Rough figures, taken from calculations and perturbed at random

The nitrogen-vacancy pair (NO–VAl) in alpha-Al2O3 was studied in approximate HSE06 hybrid DFT (remark: N_O–v_Al(+1) can rearrange into a lower defect; N_O–v_Al can rearrange into a lower defect), where its (+1/0) CTL above the VBM equals 2.35 eV.
Within approximate HSE06 hybrid DFT, O vacancy in cubic Sc2O3 (Ia-3) (remark: at or just beyond a band edge in HSE06) is found to have a (-1/-2) CTL above the VBM of 5.34 eV.
Within approximate HSE06 hybrid DFT, a molybdenum divacancy (VMo–VMo) in 2H-MoS2 (remark: v_Mo–v_Mo(-1) can rearrange into a lower defect; v_Mo–v_Mo can rearrange into a lower defect; the host may rearrange around v_Mo–v_Mo(-1)) is found to have a (-1/-2) CTL above the VBM of 0.01 eV.
The zinc-vacancy pair (ZnGa–VGa) in GaSb was studied in approximate HSE06 hybrid DFT, where its (-2/-3) CTL above the VBM equals -0.07 eV.
Ga on Si's site next to interstitial C in 4H-SiC (P63mc) was studied in approximate HSE06 hybrid DFT, where its (+1/0) CTL above the VBM equals 1.24 eV.
Within approximate HSE06 hybrid DFT, the indium-hydrogen pair (In_Cd–H_i) in CdTe is found to have a (+2/0) CTL above the VBM of 0.95 eV.
An oxygen-site vacancy (VO) in monoclinic HfO2 was studied in approximate HSE06 hybrid DFT, where its (+1/0) CTL above the VBM equals 3.85 eV.
Sc on Hf's site next to Y on Hf's site in HfZrO4 (Pc) (an ordered alloy) was studied in approximate HSE06 hybrid DFT (remark: the host may rearrange around Sc_Hf–Y_Hf(+2); the host may rearrange around Sc_Hf–Y_Hf(+1)), where its (+2/+1) CTL above the VBM equals 0.52 eV.
Within approximate HSE06 hybrid DFT, the boron-silicon pair (BC–SiC) in C (#227) is found to have a (0/-1) CTL above the VBM of 1.46 eV.
N on O's site next to interstitial Zn in wurtzite ZnO (P63mc) was studied in approximate HSE06 hybrid DFT, where its (+2/+1) CTL above the VBM equals 0.13 eV.
The beryllium-silicon pair (BeAl–SiAl) in AlN was studied in approximate HSE06 hybrid DFT (remark: at or just beyond a band edge in HSE06), where its (0/-2) CTL above the VBM equals 6.18 eV.
Within approximate HSE06 hybrid DFT, the lithium-hydrogen pair (Li_Ga–H_i) in monoclinic Ga2O3 is found to have a (+1/0) CTL above the VBM of 1.01 eV.
The manganese-sulfur pair (MnGa–SN) in GaN was studied in approximate HSE06 hybrid DFT, where its (+1/0) CTL above the VBM equals 1.15 eV.
Within approximate HSE06 hybrid DFT, the boron-titanium pair (BMg–TiMg) in MgO (remark: B_Mg–Ti_Mg(-2) has rearranged away from the named sites; the host may rearrange around B_Mg–Ti_Mg(-2); some electrons of B_Mg–Ti_Mg(-2) may be the host's own; B_Mg–Ti_Mg can rearrange into a lower defect) is found to have a (-1/-2) CTL above the VBM of 5.73 eV.
Within approximate HSE06 hybrid DFT, the boron-hydrogen pair (B_Ge–H_i) in zinc-blende Si0.5Ge0.5 (an ordered alloy) is found to have a (0/-2) CTL above the VBM of 1.32 eV.
Within approximate HSE06 hybrid DFT, N on O's site next to Sc on Zr's site in monoclinic ZrO2 (P21/c) (remark: N_O–Sc_Zr(+4) may not be converged; the host may rearrange around N_O–Sc_Zr(+3)) is found to have a (+4/+3) CTL above the VBM of 1.29 eV.